Machine-learning estimates for known or invented materials (not first-principles results)

ML-r2SCAN meta-GGA run on Ba3GeSe5 [P-43m] finished: hole mass = 1.07 m_e
ML-r2SCAN meta-GGA run on amorphous Sn58Al25Sr12Zn5 oxide (remark: a learned potential made the glass) finished: static dielectric constant = 13.0
ML-r2SCAN+U run on Zn15O16 [P-1] finished: bulk modulus = 141 GPa
an ML model of the study of a defect (r2SCAN+rVV10, against HSE06's band edges) run on Bi3RbSb2As2 [P3121], interstitial H atom (remark: further charges may be stable) finished: defect's formation energy in mid-gap, under the growth that favours it = 1.25 eV
ML-r2SCAN meta-GGA run on Sn4Ga2Ni [C2/m] finished: bulk modulus = 63 GPa
ML-r2SCAN meta-GGA run on amorphous Ge38Te50S12 (remark: a learned potential made the glass) finished: static dielectric constant = 23.7
ML-r2SCAN+rVV10 with HSE06 band edges run on Cu3Au(111) on Sr-ended SrSnO3(010) (orthorhombic perovskite structure) finished: electron barrier = 0.77 eV
ML-HSE06 hybrid DFT run on K5P3O10 [C2/c] finished: estimated band gap = 6.39 eV
ML-r2SCAN+rVV10 run on glassy Y15Se50S35 (remark: a learned potential made the glass) finished: density = 3.86 g/cm³
ML-r2SCAN+rVV10 run on CrSnS3 [R-3] (remark: without LO-TO splitting) finished: highest zone-center phonon = 348 cm-1
ML-r2SCAN+U run on CoBaGe2O6 [C2/c], (11-1) surface plane, from the bulk band edges finished: ionization potential = 5.39 eV
ML-r2SCAN meta-GGA run on Ti3Zr4Li3CsN11 [R-3m] finished: resistivity at 300 K = 79 μΩ cm
ML-r2SCAN meta-GGA run on Ni2ScZr [Amm2] finished: formation energy = -0.44 eV/atom
ML-r2SCAN meta-GGA run on Bi4Cd3Cu3Ag3S12 [R3], temperature: 300 finished: mean lattice thermal conductivity with one isotope of each element at 300 K by the Boltzmann equation in r2SCAN = 0.60 W/(m K)
ML-r2SCAN+rVV10 with HSE06 band edges run on orthorhombic Sr2Nb2O7(010)/hexagonal MoSe2(0001) finished: valence offset (film less substrate) = -2.27 eV
ML-r2SCAN meta-GGA run on Se2FeIrO8 [R-3m] finished: shear modulus = 30.9 GPa